Estimated by a model fitted to DFT

- zinc blende SiC, complex formed by a N atom occupying a Si lattice site and an interstitial K atom: surrogate HSE06 binding energy (positive if they attract) (N_Si(+1) + K_i(+1) → N_Si–K_i(+2)) -0.15 eV